Task: estimate the ML-r2SCAN+rVV10 result for La₈Ga₂SiBi₄P in P2/m, #10.
Answer: plasma frequency 1.87 eV

Task: estimate the ML-r²SCAN result for Sr4GaGeO in Cmcm.
Answer: plasma frequency 2.09 eV